Estimated by a model fitted to DFT

{"compound": "zinc-blende ZnSe", "space_group": "F-43m", "system": "C substituting for Zn immediately neighbouring Al substituting for Zn", "method": "ML-HSE06", "remark": "shallow levels aren't counted", "transition level below conduction band (+1/-1) [eV]": 0.56}